Surrogate-model predictions (not first-principles results)

When ML GaS/AuAl$_2$(111) is calculated with ML-r²SCAN+rVV10, the unrelaxed work of separation is 0.32 J/m². We ran ML-HSE06 hybrid DFT on orthorhombic AlLiTeO (I2$_1$2$_1$2$_1$, #24) and found that its electronic permittivity is 4.54. We ran ML-r²SCAN with HSE06's shift on a-Ge$_{19}$Si$_7$Se$_{74}$ (at.%) (remark: a learned potential made the glass; this method failed a lab check) and found that its estimated Tauc gap is 1.75 eV. We ran ML-HSE06 hybrid DFT on orthorhombic gadolinium orthoaluminate (Imma, #74) and found that its electronic permittivity is 4.03. We ran ML-r²SCAN with HSE06's shift on a-Al$_{0.8}$La$_{0.2}$ON$_{0.33}$ (remark: a learned potential made the glass; this method failed a lab check) and found that its estimated Tauc gap is 4.68 eV. We ran ML-r2SCAN meta-GGA on a-Al$_2$O$_3$–SiO$_2$ (37 mol% Al$_2$O$_3$, 63 mol% SiO$_2$) (remark: a learned potential made the glass) and found that its estimated gap with tail states is 4.51 eV. When a (021) slab of orthorhombic YCa$_3$N$_3$ (Cmce, #64) is calculated with ML-r²SCAN+rVV10, the surface energy is 1.11 J/m2. When triclinic Al$_8$In$_3$HoP$_{12}$ (P1, #1) is calculated with ML-r2SCAN meta-GGA, the electronic permittivity by r2SCAN is 8.1. We ran ML-r²SCAN with HSE06 band edges on an YCo$_2$/AlGaN$_2$(10$\bar{1}$0) Schottky junction (remark: this method failed a lab check) and found that its electron barrier is 1.97 eV. When ML WSi$_2$N$_4$/NbC(100) is calculated with ML-r²SCAN+rVV10 with HSE06 band edges (remark: this method failed a lab check), the electron barrier is 0.48 eV. When amorphous Al$_2$O$_3$ with a TcW overlayer is calculated with ML-r2SCAN meta-GGA (remark: a learned potential made the glass), the unrelaxed work of separation is 2.33 J/m². We ran ML-r²SCAN+rVV10 on a film of Pmc2$_1$ AlInN$_2$(010) [wurtzite (10-10)] on F$\bar{4}$3m CdSe(110) (remark: this method failed a lab check) and found that its work of separation is 1.03 J/m². We ran ML-r²SCAN+rVV10 with HSE06 band edges on P-3m1 HfS2(0001) on P42/ncm AuBr(001) and found that its valence offset (film less substrate) is -0.90 eV. When monoclinic CuIn$_2$Tl$_4$ScF$_{12}$ (P2$_1$/c, #14) is calculated with ML-r2SCAN meta-GGA, the hole mass is 12.1 m_e. When the β-(Al$_{0.625}$Ga$_{0.375}$)$_2$O$_3$/β-(Al$_{0.375}$Ga$_{0.625}$)$_2$O$_3$ heterojunction, strained to β-Ga$_2$O$_3$ ($\bar{2}$01) is calculated with an ML model of a dielectric-dependent hybrid + spin-orbit coupling (remark: this method failed a lab check), the electron barrier from the first layer into the second is -0.45 eV. When a-Ga$_8$Ge$_{12}$As$_{41}$Te$_{27}$S$_{12}$ (at.%) is calculated with ML-r²SCAN+D3 (remark: a learned potential made the glass), the formation energy is -0.03 eV/atom. When amorphous Hf$_{0.7}$Ti$_{0.3}$O$_2$/GaN is calculated with ML-r²SCAN with hybrid band edges (remark: a learned potential made the glass; this method failed a lab check), the electron barrier is 1.25 eV. We ran ML-RPBE on a (001) slab of monoclinic Cu$_7$V$_{10}$Fe (C2/m, #12) and found that its adsorption energy of N by RPBE is 0.53 eV. We ran ML-r²SCAN+rVV10 with HSE06 band edges on ML PbI$_2$/Mg(0001) (remark: this method failed a lab check) and found that its electron barrier is -0.28 eV. When ML SnS/W(110) is calculated with ML-r²SCAN+rVV10, the unrelaxed work of separation is 3.77 J/m². When HfZr6Sc2W2O10 (F-43m) is calculated with ML-r²SCAN+rVV10, the energy of formation is -2.76 eV/atom. We ran ML-r²SCAN+rVV10 on the (101) surface of Li3Nd3In5Si2Sb2 (Pnma) and found that its work function is 3.66 eV. We ran ML-r²SCAN+rVV10 on the (110) surface of Ca2PtSb (P21/m) and found that its surface energy is 0.82 J/m2. We ran ML-RPBE on a (20$\bar{1}$) slab of monoclinic Cs$_4$OCl (C2/c, #15) and found that its adsorption energy of H by RPBE is -0.15 eV. We ran ML-r2SCAN meta-GGA on Zr3Ir on 6H-SiC(0001) and found that its interface energy is 0.65 J/m². We ran ML-r2SCAN meta-GGA on the (001) surface of Ca2NiN2 (I4/mmm) (from the bulk band edges) and found that its ionization energy is 2.66 eV. When HfN on 3C-SiC(001) is calculated with ML-r2SCAN meta-GGA, the interface energy is 0.91 J/m². When monoclinic InLuO$_4$ (P2$_1$/c, #14) is calculated with ML-PBEsol+U, the static permittivity is 14.9. When a Te-site vacancy in monoclinic CdCa$_5$Te$_6$ (C2/m, #12) is calculated with ML-r²SCAN+rVV10 with HSE06 band edges (remark: further charges may be stable), the transition level above valence band (+1/0) is 1.30 eV. We ran ML-HSE06 hybrid DFT on Ca2As3 (P2/c) and found that its estimated band gap is 0.47 eV. We ran ML-r²SCAN+rVV10 on cubic ordered Hg$_{0.25}$Mg$_{0.75}$Te (P$\bar{4}$3m, #215) and found that its mean lattice thermal conductivity with one isotope of each element at 300 K by the Boltzmann equation in r2SCAN is 2.24 W/(m K). We ran ML-r²SCAN+rVV10 on monoclinic NpYRb$_2$Te$_4$ (P2/m, #10) (temperature: 300) and found that its mean lattice thermal conductivity with one isotope of each element at 300 K by the Boltzmann equation in r2SCAN is 2.17 W/(m K).